triclinic Sr2YCo2GaO7 (P-1) / ML-r²SCAN+U / energy of formation -2.54 eV/atom
orthorhombic MgMn7 (112) surface (Immm) / ML-DFT (r2SCAN) / work function 4.11 eV
InP1−xSbx (x = 0.1875)–MgS0.5Se0.1875Te0.3125 heterointerface grown on ZnTe(001) / ML-HSE06 with spin–orbit coupling (remark: this method failed a lab check) / hole barrier from the first layer into the second 1.04 eV
orthorhombic CaZrCs4Ge4 (Pmmm) / ML-DFT (r2SCAN) / bulk modulus 17.1 GPa
Ba3SbNiO6 (P21/c) / ML-r²SCAN+U / hole mass 7.0 m_e
orthorhombic SrCa2Co3F15 (Fmm2) / ML-r²SCAN+U / hole mass 22.8 m_e
Mg2Ga8SnAu2 (Fmm2) / ML-DFT (r2SCAN) / energy of formation -0.08 eV/atom
orthorhombic Y2TiO5 (Pnma) / ML-evGW0 / estimated band gap 6.16 eV
bilayer Zr2AsTe2 / ML-r²SCAN+rVV10 (remark: this method failed a lab check) / work of separation 0.359 J/m²
monoclinic B2Ge2O7 (P21/c) / ML-DFT (r2SCAN) / electronic permittivity by r2SCAN 3.17
Cmcm ScGe(001) on Fm-3m HfO2(111), fit 2 / ML-r²SCAN+rVV10 (remark: this method failed a lab check) / work of separation 1.18 J/m²
cubic Cu4InSn (110) surface (F-43m) / ML-DFT (r2SCAN) / work function 4.34 eV
a-SiO2/a-HfO2 heterostructure with a ternary oxide interlayer of 50 cation% Mg and 50 cation% W / ML-DFT (r2SCAN) (remark: a learned potential made the glass; this method failed a lab check; the HfO2 is largely crystalline) / threshold shift -0.200 V
amorphous Si0.43Sc0.36Al0.21O1.715 / an ML model of a learned potential / density 2.86 g/cm³
amorphous Sb27Si21Se26Te26 / ML-r²SCAN+D3 (remark: a learned potential made the glass) / formation energy -0.08 eV/atom
P63/mmc AgCoO2(0001)/Pnma SnSe(100) stack / ML-r²SCAN+rVV10 (remark: this method failed a lab check) / work of separation 1.43 J/m²
Be3Zn3Sn2Ge2 (P-3c1) / ML-DFT-PBEsol / phonon-limited resistivity at 300 K 15.4 μΩ cm
rhombohedral HgZr(BO3)2 (R-3) / ML-hybrid DFT (HSE06) / electronic permittivity 3.75
amorphous Hf0.46Ta0.4Zr0.14O2.2 / ML-r²SCAN+rVV10 (remark: a learned potential made the glass) / Young's modulus 124 GPa
amorphous Si44Y36Bi20 oxide / ML-r²SCAN+rVV10 (remark: a learned potential made the glass) / Young's modulus 79 GPa
amorphous Ge15Sb18Te67 / an ML model of a learned potential / density 5.73 g/cm³
monoclinic ordered MnS0.5Se1.5 (Pm) / ML-DFT (r2SCAN) / estimated band gap 0.00 eV
bilayer WAg2S4 / ML-r²SCAN+rVV10 (remark: this method failed a lab check) / work of separation 0.235 J/m²
orthorhombic Cu2CdSiSe2S2 (001) surface (Fmm2) / ML-DFT (r2SCAN) / surface energy 0.36 J/m2
Pm-3m NiAl(110) on I-42d MgGeAs2(110) / ML-r²SCAN+rVV10 with HSE06 band edges (remark: this method failed a lab check) / electron barrier 0.55 eV
SrSnxTi1−xO3 (x = 0.75)–KxNa1−xSbO3 (x = 0.5) heterointerface grown on K0.5Ag0.5Ta0.25Nb0.75O3(001) / an ML model of a dielectric-dependent hybrid with spin–orbit coupling (remark: this method failed a lab check) / electron barrier from the first layer into the second -3.40 eV
orthorhombic Ca6Ru5Ag (Cmmm) / ML-DFT (r2SCAN) / bulk modulus 60 GPa
orthorhombic Mg3InGaSnO8 (Pmc21) / ML-DFT (r2SCAN) / hole mass 4.0 m_e
GaAs–In0.1875Al0.8125As0.6875Sb0.3125 heterointerface grown on InP(001) / ML-HSE06 with spin–orbit coupling (remark: this method failed a lab check) / electron barrier from the first layer into the second 0.70 eV
tetragonal Zr4Fe3PdGe4 (P-42m) / ML-DFT (r2SCAN) / bulk modulus 137 GPa
Ru(10-10)/1L BiOCl / ML-r²SCAN+rVV10 with HSE06 band edges (remark: this method failed a lab check) / electron barrier -0.29 eV
monoclinic magnesium metaphosphate (MgP2O6) (C2/c), gallium incorporated on the magnesium sublattice / ML-hybrid DFT (HSE06) (remark: further charges may be stable) / transition level above valence band (+1/0) 5.67 eV